Surrogate-model predictions for possibly hypothetical materials (not first-principles results).

ML-r2SCAN+rVV10 predicts that Sr3V2S8 (R-3m) (temperature: 300) has a lattice contribution to the thermal conductivity at 300 K (directional average, single isotope per element, r2SCAN + BTE) of 0.68 W m-1 K-1.

ML-r2SCAN+rVV10 gives Hf0.43P0.38Y0.19O2.095 glass (remark: a learned potential made the glass) a mass density of 5.71 g/cm3.